AlPO3(11-1) surface (space group P-1, triclinic), from the bulk band edges
functional: ML-r2SCAN+U
ionization energy: 6.8 eV

K2Zn3H8 (space group P4bm, tetragonal)
functional: ML-HSE
predicted band gap: 3.9 eV

AgZn3GaS5 (space group P1, triclinic), Li_Zn center
functional: ML-HSE
remark: further charges may be stable
transition level above valence band (0/-1): 0.2 eV

amorphous Sb9Ge21S70
functional: ML-r2SCAN+D3
remark: a learned potential made the glass
formation energy: -0.2 eV/atom

titanium arsenide(10-12) surface (space group P63/mmc, hexagonal)
functional: ML-r²SCAN
surface energy: 1.4 J/m2

amorphous GeTeSe (atomic ratio Ge:Te:Se = 21:11:68)
functional: ML-r²SCAN
remark: a learned potential made the glass
static dielectric constant: 9

Ga2SVO6 (space group R3, rhombohedral)
functional: ML-r2SCAN+U
remark: without LO-TO splitting
highest zone-center phonon frequency: 832 cm-1

Hg7P4Br6 (space group P21/c, monoclinic)
functional: ML-r2SCAN+rVV10
hole mass: 1.7 m_e

C14H20CoAgN4O12(100) surface (space group P-1, triclinic), from the bulk band edges
functional: ML-r2SCAN+rVV10
ionization energy: 5.2 eV

RbNpO3 (space group Pm-3m), Cl on O's site, in the growth that favours it most
functional: ML-r2SCAN with HSE06 band edges
remark: further charges may be stable
formation energy with Fermi level in mid gap: 1.8 eV

BaSi6 in contact with Si (110), with Er segregated at the interface
functional: ML-r2SCAN with HSE06 band edges
remark: this method failed a lab check; 4f levels left out
electron barrier: 0.4 eV

CaMg2 in contact with InGaP2 (001)
functional: ML-r²SCAN
interface energy: -1.2 J/m²

magnesium hexafluorogermanate (space group P312, trigonal)
functional: ML-r²SCAN
mean electron effective mass: 0.6 m_e

potassium hexafluorogermanate (space group P-3m1, trigonal), O_F center
functional: ML-HSE
remark: further charges may be stable
transition level above valence band (+1/0): 1.8 eV

C₄H₁₀N₄Si (space group P2₁, No. 4), Mn replacing C
functional: an ML model of the study of a defect (r2SCAN, against HSE06's band edges)
remark: further charges may be stable
defect's formation energy in mid-gap, under the growth that favours it: 2.6 eV

amorphous Y11.9Sc10.8Ge9.6Ti4.8O62.9
functional: ML-r²SCAN
remark: a learned potential made the glass
predicted gap with tail states: 3.6 eV